These calculated values have been blurred a little, so none is exact

* low quartz (SiO₂), V_O: approximate HSE06 E(+2/0) - E_VBM 2.87 eV
* ordered Hf₀.₅Zr₀.₅O₂ [Pc, no. 7], Ta_Hf–Si_Hf complex, an ordered alloy: approximate HSE06 E_CBM - E(+2/+1) 5.46 eV
* hexagonal La2O3 [P-3m1], Ge on La's site next to interstitial H: approximate HSE06 (remark: the host may rearrange around Ge_La–H_i(-2)) pairing energy (isolated defects minus complex) for Ge_La′ + Hᵢ′ -> (Ge_La-Hᵢ)′′ 0 eV
* Si, Sb_Si–Bi_Si complex: approximate HSE06 E(+2/+1) - E_VBM 0.3 eV
* ZnTe [F-43m], As migration by the interstitial mechanism, zinc-blende, charge +1: approximate r2SCAN migration energy (E_m) for three-dimensional transport 1.34 eV
* corundum (Al₂O₃), Zn_Al–Ge_Al complex: approximate HSE06 E(+2/+1) - E_VBM 0.04 eV
* HfO₂ [Pca2₁, no. 29], Zr_Hf–Sc_Hf complex: approximate HSE06 (remark: the host may rearrange around Sc_Hf(+1)) pairing energy (isolated defects minus complex) for Sc_Hf• + Zr_Hf× -> (Sc_Hf-Zr_Hf)• -0.06 eV
* wurtzite BeO [P63mc], interstitial H next to interstitial H: approximate HSE06 pairing energy (isolated defects minus complex) for Fermi energy at mid-gap 0.9 eV